Estimated by a model fitted to DFT

compound, symmetry, case, theory, remark, transition level above valence band (+1/0) [eV]
wurtzite AlN, P63mc, Li on Al's site next to interstitial N, ML-predicted HSE06, shallow levels aren't counted, 1.43